ML-r2SCAN predicts that the titanium palladium carbide Ti3PdC in Cmcm has a plasma frequency of 2.7 eV.
an ML model of a dielectric-dependent hybrid + spin-orbit coupling gives the β-Al0.75In0.25GaO3/β-Al0.25In0.5Ga1.25O3 interface, (010) orientation, at the in-plane lattice constant of β-Ga2O3 (remark: this method failed a lab check) an electron barrier from the first layer into the second of -0.8 eV.
ML-r2SCAN+rVV10 predicts that Rb2SiTeSeS in C2/m has a predicted band gap of 2.3 eV.
ML-r2SCAN predicts that a BeSiAs2(210) slab in Pna21 (from the bulk band edges) has an ionization energy of 5.2 eV.
ML-r2SCAN predicts that the (001) face of Ba2Rh intermetallic in Pnma has a work function of 2.1 eV.
ML-r2SCAN+rVV10 predicts that ZnIn4Ag4Hg7Te16 in I-42m (T = 300 K) has an isotopically pure lattice thermal conductivity of 0.4 W/(m K).
ML-r2SCAN+rVV10 with HSE06 band edges predicts that thallium(0001)/lanthanum indate (001) has an electron barrier of 1.5 eV.
ML-r2SCAN+rVV10 predicts that glassy tin-antimony-tellurium (25 at.% Sn, 37 at.% Sb and 38 at.% Te) (remark: a learned potential made the glass) has a formation energy of 0.0 eV/atom.
ML-HSE06 gives K3Y3Zr3PaS14 in P1 a predicted band gap of 1.5 eV.
ML-r2SCAN+rVV10 predicts that glassy Y-Ti-O (cation ratio Y:Ti = 68:32) (remark: a learned potential made the glass) has a density of 4.8 g/cm³.
ML-r2SCAN gives Er12Mo2WC8N4 in Pmmm a mean linear thermal expansion at 300 K of 7 ppm/K.
ML-r2SCAN+U gives Zn2FeInTi2(PO4)6 in R3 a predicted band gap of 3.0 eV.
ML-r2SCAN gives a-SiO2/(Bi,Ca)Ox/a-HfO2 (Bi:Ca = 50:50 in the interlayer) (remark: a learned potential made the glass; this method failed a lab check; the HfO2 is largely crystalline) a threshold shift of -0.88 V.
ML-r2SCAN+rVV10 gives the (312) surface of ZnInGaTe4 in I-4 a surface energy of 0.5 J/m2.
ML-r2SCAN+rVV10 gives a hexagonal rhenium(0001)/monoclinic Ba2ZnO3(001) stack (remark: this method failed a lab check) a work of separation of 1.4 J/m².
ML-RPBE predicts that the (010) surface of SbIrTa2O8 in Cmm2 has an adsorption energy of H by RPBE of -0.1 eV.
ML-r2SCAN+D3 gives glassy arsenic-tellurium-selenium (20 at.% As, 13 at.% Te and 67 at.% Se) (remark: a learned potential made the glass) a predicted gap without tail states of 1.4 eV.
ML-r2SCAN predicts that the lanthanum iridium antimonide La5Ir2Sb in I4/mcm has a bulk modulus of 57 GPa.
ML-r2SCAN predicts that a Pd3Ru gate on alumina (remark: a learned potential made the glass) has a unrelaxed work of separation of 1.1 J/m².
ML-r2SCAN predicts that the dititanium nitride/indium phosphide (110) metal-semiconductor junction has an interface energy of 0.7 J/m².
ML-r2SCAN predicts that the sodium silver iron sulfide NaAgFe2S4 in P21 has an energy of formation of -0.7 eV/atom.
ML-r2SCAN+rVV10 predicts that P-31m CaSb2O6(11-20) on P63/mmc Ti2AlC(0001) (remark: this method failed a lab check) has a work of separation of 5.6 J/m².
ML-HSE06 gives ScPS in Pnma a predicted band gap of 0.4 eV.
ML-r2SCAN gives a crystalline NiNb gate on zirconia (remark: a learned potential made the glass; this method failed a lab check) an effective work function of 3.8 eV.